Approximate values: calculated results with some random noise added.

For Ag(111) on Nb2O5(111) (B-type pentoxide structure), the Ec − EF at the interface expected from approximate r2SCAN+rVV10 with HSE06 band edges is about 0.55 eV.
In the case of a LaZn4/AlN(000-1) Schottky contact (remark: this method failed its lab check), the Ec − EF at the interface from approximate r2SCAN with HSE06 band edges is about 2.99 eV.
The short answer is that the approximate r2SCAN+rVV10 with HSE06 band edges Ec − EF at the interface for Al2O3(100) (β-gallia structure) covered by W(110) is about 2.31 eV.
The approximate r2SCAN with HSE06 band edges Ec − EF at the interface for ZrIr2 on c-BN(001) (remark: this method failed its lab check) is 3.37 eV.
Entry for Bi2O3(010) (bismite structure) covered by Ni(111) (remark: the interface didn't stay intact): approximate r2SCAN+rVV10 with HSE06 band edges Ec − EF at the interface = about 1.05 eV.
The approximate r2SCAN+rVV10 with HSE06 band edges result for the Ec − EF at the interface of rhombohedral Ni3Se2(10-11) deposited on hexagonal CdS(10-10) (remark: this method failed a lab check: a barrier's change between two metals on one substrate) is 0.60 eV.
If approximate r2SCAN with HSE06 band edges is used for Rh2Si on Si(110), with segregated Y (remark: this method failed its lab check), the resulting Ec − EF at the interface is 0.17 eV.
[approximate r2SCAN with HSE06 band edges] The Ec − EF at the interface for YAs on AlN(000-1) (remark: this method failed its lab check) is 2.0 eV.
What does approximate r2SCAN with HSE06 band edges give for the Ec − EF at the interface of a Mo3Si/Si(111) Schottky contact, with segregated Au (remark: this method failed its lab check)? -0.18 eV.
Approximate r2SCAN+rVV10 with HSE06 band edges | CsCl-type PrHg(100) deposited on h-YInO3(10-10) (remark: this method failed a lab check: a barrier's change between two metals on one substrate; 4f levels left out) | Ec − EF at the interface | about -0.2 eV
